Estimates, from a fitted model

For each compound: ML-estimated enthalpy of formation from the elements [eV/atom]; ML-estimated thermal conductivity [W/(m K)]; ML-estimated volume per atom [Å³]; ML-estimated Debye temperature Θ_D [K]; ML-estimated temperature of fusion [K]
Tl2Fe3InAgCl15 = -1.12, 0.8, 26.4, 160, 630
Li2Sr3ScPt = -0.37, 3.9, 32.1, 170, 890
Nb2PtO6 = -2.27, 5.5, 11.72, 430, 1700
SrIrMoO6 = -1.96, 3.5, 13.72, 330, 1400
Zn4SeO7 = -1.51, 3.3, 12.00, 380, 1400
Li2H4O3 = -1.50, 6.2, 8.16, 460, 600
Ta2AgF11 = -3.00, 0.8, 14.78, 160, 530
AsNO = -0.47, 12, 14.89, 340, 850
Sc5Er2 (space group C2/c, monoclinic) = -0.11, 10, 26.7, 260, 1600
Ga12Tb = -0.22, 25, 18.43, 280, 670
Zn3H3C2N5 = -0.18, 3.0, 12.20, 330, 890
GeSO = -1.16, 6.2, 19.88, 300, 1100
CuPb2 = 0.07, 29, 23.1, 150, 640
CoIH = -0.21, 3.0, 18.73, 190, 740
Cs3BiRu2SCl10 = -1.37, 0.46, 29.6, 150, 730
Se2O5F2 = -0.92, 2.1, 15.11, 210, 310
SrH2Cl2O = -1.98, 1.3, 16.43, 290, 740
La4NS3Br3 = -2.38, 1.2, 26.1, 220, 1500
CAl2 (space group P63/mmc, hexagonal) = -0.19, 26, 12.20, 770, 2000
NaAg3GeO4 (space group I41/a) = -1.05, 1.1, 14.55, 220, 1000
HfAlAu2 = -0.60, 23, 17.06, 160, 1600
V2CdMoS2O15 = -1.84, 2.0, 13.47, 350, 930
Nd2HfO2F6 = -4.18, 1.6, 13.57, 350, 1800
Tm2P2O7 = -3.34, 4.4, 12.50, 430, 1700
MgFe2 = 0.02, 21, 14.15, 410, 1400
Hf2O = -1.94, 23, 15.24, 370, 2700
Hf6N5 (space group C2/m) = -1.78, 19, 12.57, 430, 3000
Ba3V0.25Fe0.75O4.8 = -2.76, 1.4, 17.50, 310, 1700
Mn3.85Cr0.15N0.8 = -0.19, 10, 11.78, 470, 1500
NdAsS4 = -1.06, 1.6, 24.0, 260, 1200
Mn2.4V0.6N1.29 = -0.55, 11, 10.54, 520, 1700
Si6Pt = -0.19, 15, 16.78, 460, 1200